Estimated by a model fitted to DFT

orthorhombic IrGe(001) on a L12 NbRh3(100) substrate; ML-predicted r²SCAN+rVV10; work of separation: 4.04 J/m²